# A fitted model's guesses (not calculations)

Calculations on the CoNi₃Mg₂ (01-12) surface in R-3m with ML-DFT-r2SCAN yield a surface energy of 1.84 J/m².
With ML-DFT-r2SCAN, we obtain for the Al₄TbCa (100) surface in F-43m a surface energy of 1.25 J/m².
Calculations on the TiSrO₃ (0001) surface in P6₃/mmc with ML-DFT-r2SCAN yield a surface energy of 1.23 J/m².
Calculations on the MgLi₂Cl₄ (021) surface in Pbam with ML-r2SCAN+rVV10 yield a surface energy of 0.36 J/m².
Calculations on the Au₄Rh₈Hf₅ (103) surface in I4/mmm with ML-DFT-r2SCAN yield a surface energy of 2.16 J/m².
With ML-r2SCAN+rVV10, we obtain for the Bi₅CdSc₁₂O₆ (100) surface in P4/n a surface energy of 1.02 J/m².
Calculations on the Al₂MgO₄ (21-31) surface in R-3 with ML-DFT-r2SCAN yield a surface energy of 1.66 J/m².
With ML-DFT-r2SCAN, we obtain for the IrNi₄Y (110) surface in Cmmm a surface energy of 2.19 J/m².
With ML-DFT-r2SCAN, we obtain for the Al₃Rh₂Y₃ (110) surface in I4/mmm a surface energy of 1.31 J/m².
Calculations on the Cu₃Ni₂P₃Pt (130) surface in Imm2 with ML-DFT-r2SCAN yield a surface energy of 0.81 J/m².
With ML-DFT-r2SCAN, we obtain for the (100) surface of Ti7Cu3Pt6N3 in Pm-3m a surface energy of 2.00 J/m².
With ML-DFT-r2SCAN, we obtain for the SnGaU₂Hf₅Sb₄ (11-1) surface in Cm a surface energy of 1.25 J/m².
Calculations on the ordered GaSe₀.₂₅S₀.₇₅ (01-18) surface in R3m with ML-DFT-PBEsol yield a surface energy of 0.63 J/m².
Calculations on the SnCe₃O₈ (121) surface in Pca2₁ with ML-DFT-r2SCAN yield a surface energy of 1.03 J/m².
With ML-DFT-r2SCAN, we obtain for the Cr₃N₄ (0001) surface in P-3m1 a surface energy of 1.20 J/m².
Calculations on the Ge₁₂As₇Te₂ (112) surface in Cm with ML-DFT-r2SCAN yield a surface energy of 0.46 J/m².
Calculations on the (010) surface of FeNi2S2N in Pmc21 with ML-DFT-r2SCAN yield a surface energy of 0.64 J/m².
Calculations on the Fe₂₅Nb₉Mg₆B₁₀ (0001) surface in R-3 with ML-DFT-r2SCAN yield a surface energy of 2.17 J/m².
With ML-r2SCAN+rVV10, we obtain for the In₂Na₄S₅ (011) surface in P2₁/c a surface energy of 0.48 J/m².
With ML-r2SCAN+rVV10, we obtain for the InBi₄Se₇ (100) surface in Cm a surface energy of 0.32 J/m².
With ML-DFT-r2SCAN, we obtain for the SnHf₃ (130) surface in Cmcm a surface energy of 1.66 J/m².
Calculations on the TiPr₂N₃ (101) surface in C2/c with ML-DFT-r2SCAN yield a surface energy of 1.19 J/m².
With ML-r2SCAN+rVV10, we obtain for the Pb₂In₄LiI₅Br₇ (10-10) surface in P6₃mc a surface energy of 0.17 J/m².
Calculations on the Ni₃ZnMg₃ (113) surface in C2/m with ML-DFT-PBEsol yield a surface energy of 1.35 J/m².